Approximate values: calculated results with some random noise added.

For interstitial chlorine at the interface of GaAs grown on (110)-oriented germanium (1.46×10¹⁴ atoms/cm²), approximate HSE06 gives the energy of segregation from the germanium interior to the interface as about -0.42 eV.
Approximate HSE06 predicts the energy on the As site in the third GaAs atomic layer relative to the main interface site for the AlAs/GaAs(001) heterostructure with an interfacial As atom replaced by Te (1.56×10¹⁴ atoms/cm²) to be about 0.0 eV.
Question: For the N_O-B_Si complex in quartz (SiO2) (P3221), what is the ε(2-/-) − E_v in approximate PBE0? Answer: about 6.3 eV.
If approximate HSE06 is used for the Li_i-v_Si complex in alpha-quartz SiO2 (P3221) (remark: the host may rearrange around v_Si–Li_i(+1)), the resulting binding energy ((v_Si–Li_i) (q = +1) from v_Si (q = 0) + Li_i (q = +1), > 0 is attractive) is about -0.01 eV.
We report the approximate r2SCAN average segregation energy per defect for a Σ11(332) grain boundary in W with F for its roomy atom and H for its tight atom as about -1.29 eV.
The approximate r2SCAN functional places the highest transition-state energy among solute hops for migration of the Sn_Ga–v_Ga pair in wurtzite GaN (P63mc, doubly negative) at 1.47 eV.
With approximate HSE06, the metastable E_c − ε(4-/3-) for Hf on Si's site next to a vacancy of Si in β-Si3N4 (P63/m) (remark: Hf_Si–v_Si(-4) may not be converged; Hf_Si–v_Si can rearrange into a lower defect) is about 3.1 eV.
For S in place of Ge or Si at the interface of Si0.75Ge0.25 on Si(110) (1.19×10¹⁴ per cm²) (remark: the alloy is an ordered stand-in), the interstitial energy in the silicon interior with respect to the main interface site expected from approximate r2SCAN is 0.20 eV.
For the conduction band step from the first layer to the second layer of the junction between Ca0.5Pb0.5GeO3 and CaHfO3 (substrate: LaGaO3(001)) (remark: this method failed a lab check: barrier for electrons), approximate dielectric-dependent hybrid+SOC yields 3.83 eV.
